Machine-learning estimates, not calculations

ML-r2SCAN+rVV10 run on Ti8Se3(001) (C2/m) on top of ZrNi3(10-10) (P63/mmc) finished: work of interfacial separation = 3.6 J m⁻²
ML-r2SCAN+rVV10 run on Fm-3m Fe3Si(111) on R32 Ni3S2(10-11) finished: work of interfacial separation = 2.5 J m⁻²
ML-r2SCAN+rVV10 run on Ir3Ge7(110) (Im-3m) on top of C(110) (Fd-3m) (remark: this method failed a lab check: work of separation) finished: work of interfacial separation = 3.2 J m⁻²
ML-r2SCAN+rVV10 run on AuBr(001) (P42/ncm) on top of CaMg2Sb2(0001) (P-3m1) finished: work of interfacial separation = 0.4 J m⁻²
ML-r2SCAN+rVV10 run on W(100) (Im-3m) on top of Hf(10-11) (P63/mmc) finished: work of interfacial separation = 5.6 J m⁻²
ML-r2SCAN+rVV10 run on ZnSe2(100) (Pa-3) on top of BaF2(110) (Fm-3m) finished: work of interfacial separation = 0.3 J m⁻²
ML-r2SCAN+rVV10 run on YPd3(110) (Pm-3m) on top of SrIn2P2(10-10) (P63/mmc) (remark: this method failed a lab check: work of separation) finished: work of interfacial separation = 1.9 J m⁻²
ML-r2SCAN+rVV10 run on Y(0001)/ZrC(110) (remark: this method has passed no lab check, and failed one on pairs that react) finished: work of separation (WoS) = 3.9 J m⁻²
ML-r2SCAN+rVV10 run on Re(10-10) (P63/mmc) on top of AcOCl(001) (P4/nmm) (remark: this method failed a lab check: work of separation) finished: work of interfacial separation = 0.9 J m⁻²
ML-r2SCAN+rVV10 run on P-3m1 MgAl2C2(0001) on F-43m BeS(111)B finished: work of interfacial separation = 1.7 J m⁻²
ML-r2SCAN+rVV10 run on Ta(110)/InTaO4(−111) (remark: this method failed a lab check: a work of adhesion's change between two substrates) finished: work of separation (WoS) = 2.7 J m⁻²
ML-r2SCAN+rVV10 run on Zr3Al3C5(0001) (P63/mmc) on top of Pd4Se(100) (P-421c) finished: work of interfacial separation = 3.9 J m⁻²
ML-r2SCAN+rVV10 run on Si(111) (Fd-3m) on top of AlAs(111)B (F-43m) finished: work of interfacial separation = 1.9 J m⁻²
ML-r2SCAN+rVV10 run on Ta5B6(010) (Cmmm) on top of ErSb(100) (Fm-3m) finished: work of interfacial separation = 2.3 J m⁻²
ML-r2SCAN+rVV10 run on Pnma PdGe(011) on Pbcn Mo2C(101) finished: work of interfacial separation = 3.7 J m⁻²
ML-r2SCAN+rVV10 run on TiO(001) (C2/m) on top of SrSn(010) (Cmcm) finished: work of interfacial separation = 1.3 J m⁻²